Approximate values from a learned model for known or invented materials (not simulated directly):

Q: What does ML-r²SCAN+rVV10 give for glassy aluminum scandium lanthanum oxynitride (Al0.65Sc0.25La0.1O1.265N0.156) (remark: a learned potential made the glass)?
A: The energy of formation is -3.19 eV per atom.

Task: estimate the ML-r²SCAN+rVV10 result for glassy silicon-boron-carbon-nitrogen (63 at.% Si, 8 at.% B, 19 at.% C and 10 at.% N, mass density 2.537 g cm⁻³) (remark: a learned potential made the glass).
Answer: energy of formation 0.06 eV per atom

Task: estimate the ML-r²SCAN result for melt-quenched amorphous Ca0.51Ti0.49 (remark: a learned potential made the glass).
Answer: energy of formation 0.25 eV per atom

Task: estimate the ML-r²SCAN+rVV10 result for glassy Ta0.71Ga0.18Zn0.11Ox (remark: a learned potential made the glass).
Answer: energy of formation -2.78 eV per atom

Task: estimate the ML-r²SCAN+rVV10 result for glassy Te0.51S0.3Bi0.19 (remark: a learned potential made the glass).
Answer: energy of formation -0.04 eV per atom

Task: estimate the ML-r²SCAN+rVV10 result for glassy aluminum magnesium boron oxynitride (Al0.57Mg0.3B0.13O0.916N0.289) (remark: a learned potential made the glass).
Answer: energy of formation -2.58 eV per atom

Q: What does ML-r²SCAN+rVV10 give for glassy Se0.54Ge0.4Ga0.06 (remark: a learned potential made the glass)?
A: The energy of formation is -0.20 eV per atom.

Q: What does ML-r²SCAN+rVV10 give for glassy silicon aluminum hafnium oxynitride (Si0.49Al0.37Hf0.14O0.797N0.679) (remark: a learned potential made the glass)?
A: The energy of formation is -2.22 eV per atom.

Q: What does ML-r²SCAN+rVV10 give for glassy Si0.73Zn0.16Al0.11Ox (remark: a learned potential made the glass)?
A: The energy of formation is -2.81 eV per atom.

Task: estimate the ML-r²SCAN+rVV10 result for glassy SiZrTiOx (Si:Zr:Ti = 44:32:24) (remark: a learned potential made the glass).
Answer: energy of formation -3.24 eV per atom

Q: What does ML-r²SCAN+rVV10 give for amorphous Sb31S69 (remark: a learned potential made the glass)?
A: The energy of formation is -0.11 eV per atom.

Task: estimate the ML-r²SCAN+rVV10 result for glassy silicon zirconium oxynitride (Si0.84Zr0.16O0.494N1.004) (remark: a learned potential made the glass).
Answer: energy of formation -1.72 eV per atom

Q: What does ML-r²SCAN give for melt-quenched amorphous Al0.53Mo0.3Si0.17 (remark: a learned potential made the glass)?
A: The energy of formation is -0.09 eV per atom.

Task: estimate the ML-r²SCAN+rVV10 result for glassy Al0.4Ta0.32Sr0.28Ox (remark: a learned potential made the glass).
Answer: energy of formation -3.22 eV per atom

Q: What does ML-r²SCAN+rVV10 give for glassy Si0.8Ga0.11Ti0.09Ox (remark: a learned potential made the glass)?
A: The energy of formation is -2.90 eV per atom.

Task: estimate the ML-r²SCAN+rVV10 result for glassy B0.51Si0.27K0.22Ox (remark: a learned potential made the glass).
Answer: energy of formation -2.64 eV per atom

Task: estimate the ML-r²SCAN+rVV10 result for amorphous Si46Al42Zr12 oxide (remark: a learned potential made the glass).
Answer: energy of formation -3.11 eV per atom

Q: What does ML-r²SCAN+rVV10 give for amorphous W89Ta11 oxide (remark: a learned potential made the glass)?
A: The energy of formation is -2.28 eV per atom.

Q: What does ML-r²SCAN+rVV10 give for glassy B0.63O0.31N0.06 (mass density 1.470 g cm⁻³) (remark: a learned potential made the glass)?
A: The energy of formation is -0.86 eV per atom.

Q: What does ML-r²SCAN+rVV10 give for amorphous Te77Bi15Si8 oxide (remark: a learned potential made the glass)?
A: The energy of formation is -1.28 eV per atom.

Q: What does ML-r²SCAN give for amorphous Mg74P11Ta15 (remark: a learned potential made the glass)?
A: The energy of formation is 0.01 eV per atom.

Q: What does ML-r²SCAN+rVV10 give for glassy W0.6Al0.31Ge0.09Ox (remark: a learned potential made the glass)?
A: The energy of formation is -2.41 eV per atom.

Task: estimate the ML-r²SCAN+rVV10 result for glassy SiHfOx (Si:Hf = 72:28) (remark: a learned potential made the glass).
Answer: energy of formation -3.14 eV per atom

Task: estimate the ML-r²SCAN+rVV10 result for glassy Pb0.58Hf0.23La0.15W0.04Ox (remark: a learned potential made the glass).
Answer: energy of formation -2.40 eV per atom

Q: What does ML-r²SCAN+rVV10 give for glassy Ge0.46Te0.23In0.22S0.09 (remark: a learned potential made the glass)?
A: The energy of formation is -0.06 eV per atom.

Q: What does ML-r²SCAN+rVV10 give for glassy aluminum barium silicon lanthanum oxynitride (Al0.44Ba0.32Si0.19La0.05O1.008N0.284) (remark: a learned potential made the glass)?
A: The energy of formation is -2.78 eV per atom.

Task: estimate the ML-r²SCAN+rVV10 result for glassy W0.68Li0.22Hf0.1Ox (remark: a learned potential made the glass).
Answer: energy of formation -2.43 eV per atom

Q: What does ML-r²SCAN+rVV10 give for glassy S0.56Ge0.26Si0.18 (remark: a learned potential made the glass)?
A: The energy of formation is -0.39 eV per atom.

Task: estimate the ML-r²SCAN+rVV10 result for glassy Sr0.41Te0.35Se0.24 (remark: a learned potential made the glass).
Answer: energy of formation -1.34 eV per atom

Task: estimate the ML-r²SCAN+rVV10 result for melt-quenched amorphous Mo0.64Si0.36 (mass density 2.208 g cm⁻³) (remark: a learned potential made the glass).
Answer: energy of formation 0.03 eV per atom

Q: What does ML-r²SCAN+rVV10 give for amorphous Si66Pb34 oxide (remark: a learned potential made the glass)?
A: The energy of formation is -2.55 eV per atom.

Task: estimate the ML-r²SCAN+rVV10 result for glassy zirconium niobium oxynitride (Zr0.86Nb0.14O1.057N0.676) (remark: a learned potential made the glass).
Answer: energy of formation -2.75 eV per atom